Estimated by a model fitted to DFT

hexagonal NbN (10-11)/AlNbO₄ (001) junction; estimated r2SCAN+rVV10 (remark: this method failed a lab check: work of separation); separation work 2 J m⁻²
I4/mmm TiH2(101) on R3m MoS2(0001); estimated r2SCAN+rVV10 (remark: this method failed a lab check: work of separation); separation work 1.2 J m⁻²
Fm-3m NbC(100) on P63/mmc Tc(0001); estimated r2SCAN+rVV10; separation work 3.5 J m⁻²
Rb₂S (110)/CaTiO₃ (010) junction; estimated r2SCAN+rVV10; separation work 0.6 J m⁻²
Pnma Ir3Si4(100) on Fm-3m Fe3Al(100); estimated r2SCAN+rVV10; separation work 4.2 J m⁻²
TmAu (110)/Mo₃Te₄ (01-12) junction; estimated r2SCAN+rVV10; separation work 1.7 J m⁻²
Ti₃Al (20-21)/RbTmO₂ (0001) junction; estimated r2SCAN+rVV10 (remark: this method failed a lab check: work of separation); separation work 0.4 J m⁻²
Pd (110)/Nb₅Se₄ (100) junction; estimated r2SCAN+rVV10; separation work 2.3 J m⁻²
Gd₂BiO₂ (001)/Ti₅Al₂C₃ (0001) junction; estimated r2SCAN+rVV10; separation work 3.4 J m⁻²
Pd₃Sn (111)/Ti₃Al (0001) junction; estimated r2SCAN+rVV10; separation work 4.3 J m⁻²
Pt (110)/IrGe (001) junction; estimated r2SCAN+rVV10; separation work 3.5 J m⁻²
Pb (100)/NdOCl (001) junction; estimated r2SCAN+rVV10 (remark: this method failed a lab check: work of separation); separation work 0.3 J m⁻²